Approximate values from a learned model for possibly hypothetical materials (not first-principles results)

With ML-r²SCAN, we obtain for the (301) surface of TiFe12 (I4/mmm) a γ_surf of 2.46 J m⁻².
With ML-r²SCAN, we obtain for the (001) surface of Sc4BiS3 (I4/mmm) a γ_surf of 0.49 J m⁻².
With ML-r²SCAN, we obtain for the (001) surface of YMnRuGe2 (I-4m2) a γ_surf of 1.49 J m⁻².
Calculations on the (11-28) K2Sr2CuAsS3 surface (No. 194) with ML-r²SCAN yield a γ_surf of 0.51 J m⁻².
Calculations on the (001) CaMnPH surface (No. 129) with ML-r²SCAN yield a γ_surf of 0.79 J m⁻².
With ML-r²SCAN, we obtain for the (221) Pd5InSb surface (No. 123) a γ_surf of 1.30 J m⁻².
With ML-r2SCAN+rVV10, we obtain for the (112) SrAl3B surface (No. 47) a γ_surf of 1.11 J m⁻².
With ML-r²SCAN, we obtain for the (10-1) surface of Ta5(NH2)N8 (C2/m) a γ_surf of 0.88 J m⁻².